According to ML-HSE06, on the structure from r2SCAN, Ni3GeO5 in R-3m has an electronic permittivity in HSE06 of 4.2.
At the ML-hybrid DFT (HSE06) level, SrFeOSe in Pnma shows an electronic permittivity of 4.8.